KLuSnSe3 (space group P21/m) by ML-r2SCAN+rVV10 shifted to the HSE06 gap => onset of direct absorption at 1 per μm 1.84 eV
Au2SiS3 (space group Cmce, orthorhombic), evaluated at temperature T = 300 K by ML-r2SCAN => tunnelling percent of conductivity 3.9
CrB-type TaB(001)/δ-Ni2Si(001) junction by ML-r2SCAN+rVV10 => contact potential -1.09 eV
Tl2YGaCl6 (space group R-3, rhombohedral) by ML-r2SCAN+rVV10 => cohesive energy with spin-orbit coupling 3.55 eV/atom
CaLaMnWO6 (space group Pc, monoclinic) by ML-r2SCAN+U => Curie Weiss temperature -66 K
SbTe2 (space group P-3m1, trigonal) by ML-r2SCAN+rVV10 => vibrational free energy (200 K) -28.4 meV/atom
PdCr2HfS6 (space group R3, rhombohedral) by ML-r2SCAN => elastic constant (C33) 136 GPa
PbSn2S5 (space group Cmcm, orthorhombic) by ML-r2SCAN => hole density of states mass 2.08 m_e
BaSeO3 (space group Pnma, orthorhombic), (100) slab, from the bulk band edges by ML-r2SCAN => electron affinity 1.27 eV
Ba4CaGdTlCrBi2 (space group I4/mmm, tetragonal) by ML-r2SCAN => mean interband ε2 from 800 to 2500 nm 11.2
Bi14RuO24 (space group P321, trigonal) by ML-r2SCAN => elastic constant (C13) 39 GPa
CsMnF4 (space group C2/c, monoclinic), evaluated at temperature T = 300 K by ML-r2SCAN+U => frequency below which heat is carried (50%) 69.2 cm-1
CaSi2Ga2O8 (space group Pnma, orthorhombic), (011) slab by ML-r2SCAN => filled surface states above valence top 0.93 eV
KSmS2 (space group R-3m, rhombohedral) by ML-r2SCAN+rVV10 => elastic constant (C11) 98 GPa
Zn7SeS8 (space group P1), at 300 K by ML-r2SCAN => four phonon percent of heat carrying phonons scattering 13.2
Pb2MoO5 (space group C2/m) by ML-r2SCAN => vibrational free energy (200 K) 30.6 meV/atom
Ti3CuGa2 (space group Cmmm, orthorhombic) by ML-r2SCAN => resistivity times mean free path 15.3 ×10⁻¹⁶ Ω m²
Y6TeO12 (space group R-3), F on O's site, in the growth that favours it most by ML-r2SCAN with HSE06 band edges (remark: further charges may be stable) => formation energy with Fermi level at valence band top (charge +1) -2.05 eV
KBaBiWO6 (space group R3), at 300 K by ML-r2SCAN => median free path (heat carriers) 3.7 nm
Bi24.3Ta6.9Zr5.1O63.8 glass by ML-r2SCAN+rVV10 (remark: a learned potential made the glass) => mean bond length 2.212 Å
TlBaIO6 (space group P312) by ML-r2SCAN shifted to the HSE06 gap => direct absorption at 589 nm 0.0 per μm
BaLi4Ca2MgP4 (space group C2/c, monoclinic) by ML-r2SCAN => hydrostatic bulk modulus 48 GPa
ZnIn2Ir4 (space group I4/mmm, tetragonal) by ML-r2SCAN => interband ε2 (1.5 eV) 29.2
Mg3Au4Al (space group P4/mmm, tetragonal) by ML-r2SCAN => permittivity at 633 nm (ε1) -29.8